Estimated by a model fitted to DFT

We ran ML-estimated r²SCAN+rVV10 on Au (110) (Fm-3m) on top of Ta3Al2C (110) (P4_132) and found that its work of separation (WoS) is 4.11 J/m2.

We ran ML-estimated r²SCAN+rVV10 on PrB6 (111) (Pm-3m) on top of Ta5Si3 (101) (I4/mcm) and found that its work of separation (WoS) is 3.22 J/m2.

We ran ML-estimated r²SCAN+rVV10 on SrNbO3 (100) (Pnma) on top of ZnSnAs2 (110) (I-42d) (remark: this method failed a lab check: work of separation) and found that its work of separation (WoS) is 1.62 J/m2.

When SiSe2 (110) (Ibam) on top of GaAs (100) (F-43m) is calculated with ML-estimated r²SCAN+rVV10, the work of separation (WoS) is 0.31 J/m2.

When Sc3InN (100) (Pm-3m) on top of RbCaF3 (100) (Pm-3m) is calculated with ML-estimated r²SCAN+rVV10 (remark: this method failed a lab check: work of separation), the work of separation (WoS) is 1.3 J/m2.

We ran ML-estimated r²SCAN+rVV10 on Ag (111) (Fm-3m) on top of Fe3C (010) (Pnma) and found that its work of separation (WoS) is 2.84 J/m2.

When NiB (010) (Cmcm) on top of NbO (110) (Pm-3m) is calculated with ML-estimated r²SCAN+rVV10, the work of separation (WoS) is 1.64 J/m2.

We ran ML-estimated r²SCAN+rVV10 on Nb4O5 (100) (P4_2/nmc) on top of LaBi (100) (Fm-3m) and found that its work of separation (WoS) is 1.75 J/m2.

We ran ML-estimated r²SCAN+rVV10 on TeO2 (100) (P4_12_12) on top of ZnO2H2 (001) (P2_12_12_1) and found that its work of separation (WoS) is 0.69 J/m2.

When the Pb (111)/Mo-terminated Mo3Si (001) interface is calculated with ML-estimated r²SCAN+rVV10 (remark: this method has passed no lab check, and failed one on pairs that react), the interfacial cleavage energy is 2.13 J/m2.

When YbSi2 (11-21) (P6/mmm) on top of Fe3Si (110) (Fm-3m) is calculated with ML-estimated r²SCAN+rVV10, the work of separation (WoS) is 2.77 J/m2.

We ran ML-estimated r²SCAN+rVV10 on Ni3Si (110) (Pm-3m) on top of TaS3 (10-1) (P2_1/m) and found that its work of separation (WoS) is 2.09 J/m2.

When BaSiF6 (11-20) (R-3m) on top of Na2Se (111) (Fm-3m) is calculated with ML-estimated r²SCAN+rVV10, the work of separation (WoS) is 0.33 J/m2.

We ran ML-estimated r²SCAN+rVV10 on Ir2Si (100) (Pnma) on top of Ac (100) (Fm-3m) and found that its work of separation (WoS) is 4.19 J/m2.

When PrB6 (111) (Pm-3m) on top of MgPd (111) (Pm-3m) is calculated with ML-estimated r²SCAN+rVV10, the work of separation (WoS) is 2.04 J/m2.

When Zr2InN (0001) (P6_3/mmc) on top of Sr (0001) (P6_3/mmc) is calculated with ML-estimated r²SCAN+rVV10, the work of separation (WoS) is 1.84 J/m2.

We ran ML-estimated r²SCAN+rVV10 on TlBiS2 (10-11) (R-3m) on top of BaSe3 (100) (P-42_1m) and found that its work of separation (WoS) is 0.62 J/m2.

We ran ML-estimated r²SCAN+rVV10 on Ti2GaC (0001) (P6_3/mmc) on top of InI (010) (Cmcm) (remark: this method failed a lab check: work of separation) and found that its work of separation (WoS) is 1.92 J/m2.

We ran ML-estimated r²SCAN+rVV10 on CoSn2 (110) (I4/mcm) on top of BaMg2As2 (10-11) (P-3m1) (remark: this method failed a lab check: work of separation) and found that its work of separation (WoS) is 0.92 J/m2.

We ran ML-estimated r²SCAN+rVV10 on Bi2Ru2O7 (111) (Fd-3m) on top of CaAgAs (10-10) (P-62m) (remark: this method failed a lab check: work of separation) and found that its work of separation (WoS) is 1.78 J/m2.

We ran ML-estimated r²SCAN+rVV10 on CdP2 (100) (Pna2_1) on top of AlInN2 (010) (Pmc2_1) [wurtzite (10-10)] and found that its work of separation (WoS) is 1.67 J/m2.

We ran ML-estimated r²SCAN+rVV10 on Ag (100) (Fm-3m) on top of LuIr2 (110) (Fd-3m) and found that its work of separation (WoS) is 2.66 J/m2.

We ran ML-estimated r²SCAN+rVV10 on Nb3Sn (111) (Pm-3n) on top of DyH2 (111) (Fm-3m) and found that its work of separation (WoS) is 2.21 J/m2.

When V3B4 (001) (Immm) on top of CaAgAs (10-10) (P-62m) is calculated with ML-estimated r²SCAN+rVV10 (remark: this method failed a lab check: work of separation), the work of separation (WoS) is 2.81 J/m2.

We ran ML-estimated r²SCAN+rVV10 on YRh2 (110) (Fd-3m) on top of ZrO2 (001) (P4_2/nmc) (remark: this method failed a lab check: work of separation) and found that its work of separation (WoS) is 2.02 J/m2.

We ran ML-estimated r²SCAN+rVV10 on NbO (100) (Pm-3m) on top of NbIr3 (100) (Pm-3m) and found that its work of separation (WoS) is 5.4 J/m2.

When MnAl (201) (P4/mmm) on top of SrSn (111) (Cmcm) is calculated with ML-estimated r²SCAN+rVV10, the work of separation (WoS) is 1.51 J/m2.

We ran ML-estimated r²SCAN+rVV10 on Bi2O2Te (101) (I4/mmm) on top of LiBr (100) (Fm-3m) and found that its work of separation (WoS) is 0.32 J/m2.

When P63/mmc Ta2AlC(0001) on R-3m Sr3P2O8(0001) is calculated with ML-estimated r²SCAN+rVV10 (remark: this method failed a lab check: work of separation), the work of separation (WoS) is 0.53 J/m2.

We ran ML-estimated r²SCAN+rVV10 on Cmcm ScGe(001) on R-3m Bi(0001) and found that its work of separation (WoS) is 0.68 J/m2.

We ran ML-estimated r²SCAN+rVV10 on I41/amd YSi2(101) on R-3m RbHoSe2(10-14) (remark: this method failed a lab check: work of separation) and found that its work of separation (WoS) is 0.78 J/m2.

We ran ML-estimated r²SCAN+rVV10 on Ba3SnO (100) (Pm-3m) on top of CoGe (001) (C2/m) and found that its work of separation (WoS) is 2.14 J/m2.